Properties predicted by machine learning for possibly hypothetical materials (not first-principles results).

compound; method; remark; ΦBn [eV]
Pbam Ru5Si3(010) on R-3 CaPdF6(01-12); ML-r²SCAN+rVV10 with HSE06 band edges; this method failed a lab check; 0.9
P4/mmm CoPt(101) on P-1 CaGe2O5(010); ML-r²SCAN+rVV10 with HSE06 band edges; this method failed a lab check; 1.0
cubic GaP (100) covered by bcc Na (111); ML-r²SCAN+rVV10 with HSE06 band edges; this method failed a lab check; 1.2
cubic SrO (100) covered by hexagonal Ti (10-10); ML-r²SCAN+rVV10 with HSE06 band edges; this method failed a lab check; 0.4
cubic CaO (100) covered by B2 VTc (110); ML-r²SCAN+rVV10 with HSE06 band edges; this method failed a lab check; 1.7
orthorhombic Ag2SO4 (111) covered by orthorhombic Hf3AlN (001); ML-r²SCAN+rVV10 with HSE06 band edges; this method failed a lab check; 0.3
pyrite-type RuTe2 (100) covered by hexagonal WN (0001); ML-r²SCAN+rVV10 with HSE06 band edges; this method failed a lab check; -0.5
cubic AlAs (110) covered by cubic CoSi2 (110); ML-r²SCAN+rVV10 with HSE06 band edges; this method failed a lab check; 0.7
chalcopyrite-type CuPN2 (110) covered by hexagonal VP (10-10); ML-r²SCAN+rVV10 with HSE06 band edges; this method failed a lab check; 1.9
trigonal PtS2 (0001) covered by trigonal Ag2F (10-10); ML-r²SCAN+rVV10 with HSE06 band edges; this method failed a lab check; 0.3
cubic GaAs (110) covered by cubic Nb3Sn (110); ML-r²SCAN+rVV10 with HSE06 band edges; this method failed a lab check; 0.8
cubic ZnAl2O4 (100) covered by B2 TbMg (100), coincidence cell 4; ML-r²SCAN+rVV10 with HSE06 band edges; "this method failed a lab check; 4f levels left out"; 1.8
R-3m PtTe(0001) on P-3m1 CaI2(0001); ML-r²SCAN+rVV10 with HSE06 band edges; this method failed a lab check; 2.1
Fm-3m ZrB12(110) on Pa-3 PtAs2(110); ML-r²SCAN+rVV10 with HSE06 band edges; this method failed a lab check; 0.2
C2/c Cu6Sn5(110) on F-43m GaAs(110); ML-r²SCAN+rVV10 with HSE06 band edges; this method failed a lab check; 0.8
orthorhombic BaGeO3 (001) covered by orthorhombic AuSn4 (010); ML-r²SCAN+rVV10 with HSE06 band edges; this method failed a lab check; 1.5
Fm-3m YP(100) on Pa-3 RuTe2(100); ML-r²SCAN+rVV10 with HSE06 band edges; this method failed a lab check; -0.3
hexagonal MoTe2 (0001) covered by tetragonal Nb3Si2 (111); ML-r²SCAN+rVV10 with HSE06 band edges; this method failed a lab check; 0.4
cubic antiperovskite Ca3PN (110) covered by trigonal Sb2Te (0001); ML-r²SCAN+rVV10 with HSE06 band edges; this method failed a lab check; 1.6
I4/mcm Zr2Si(211) on P63mc ZnSe(10-10); ML-r²SCAN+rVV10 with HSE06 band edges; this method failed a lab check; 0.6
rhombohedral Al2O3 (0001) covered by tetragonal Hf5Te4 (100); ML-r²SCAN+rVV10 with HSE06 band edges; this method failed a lab check; 4.1
cubic ScN (100) covered by monoclinic Ni3Sn4 (001); ML-r²SCAN+rVV10 with HSE06 band edges; this method failed a lab check; 0.0
cubic MgSe2 (110) covered by hexagonal Sr (0001); ML-r²SCAN+rVV10 with HSE06 band edges; this method failed a lab check; 0.7
cubic SrTiO3 (110) covered by trigonal Co2AlSi2 (01-11); ML-r²SCAN+rVV10 with HSE06 band edges; this method failed a lab check; 0.1
MoSi2-type OsAl2 (001) covered by hexagonal MoC (11-20); ML-r²SCAN+rVV10 with HSE06 band edges; this method failed a lab check; 0.4
rhombohedral MoS2 (0001) covered by tetragonal ZrSiSe (001); ML-r²SCAN+rVV10 with HSE06 band edges; this method failed a lab check; 0.7
tetragonal YPO4 (100) covered by TiSi2 (010) (Cmcm), coincidence cell 3; ML-r²SCAN+rVV10 with HSE06 band edges; this method failed a lab check; 2.6
Pbam Ru5Si3(110) on P42/nmc HfO2(101); ML-r²SCAN+rVV10 with HSE06 band edges; this method failed a lab check; 2.6
zinc-blende AlSb (100) covered by cubic TiN (100); ML-r²SCAN+rVV10 with HSE06 band edges; this method failed a lab check; 1.2
cubic CdTe (111)B covered by bcc Mo (111); ML-r²SCAN+rVV10 with HSE06 band edges; this method failed a lab check; 0.3
cubic PbTe (110) covered by CsCl-type NdCd (110), coincidence cell 2; ML-r²SCAN+rVV10 with HSE06 band edges; "this method failed a lab check; 4f levels left out"; -0.3
orthorhombic Ca2SnO4 (010) covered by cubic TmAu (110); ML-r²SCAN+rVV10 with HSE06 band edges; "this method failed a lab check; 4f levels left out"; 0.5